These calculated values have been blurred a little, so none is exact

{"formula": "4H-SiC", "case": "H–C defect pair (H_{i}–C_{Si})", "xc": "approximate hybrid DFT (HSE06)", "transition level above valence band (+1/0) [eV]": 1.41}
{"formula": "α-Al2O3", "sg": "R-3c, #167", "case": "Cu interstitial", "xc": "approximate hybrid DFT (HSE06)", "transition level above valence band (+3/+2) [eV]": 0.88}
{"formula": "α-quartz SiO2", "sg": "P3_221, #154", "case": "Ga–Al defect pair (Ga_{Si}–Al_{Si})", "xc": "approximate hybrid DFT (HSE06)", "remark": "the host may rearrange around Al_Si–Ga_Si(+1)", "transition level above valence band (+1/0) [eV]": 0.4}
{"formula": "C", "sg": "Fd-3m, #227", "case": "Mg–B defect pair (Mg_{C}–B_{C})", "xc": "approximate hybrid DFT (HSE06)", "transition level above valence band (+1/0) [eV]": 1}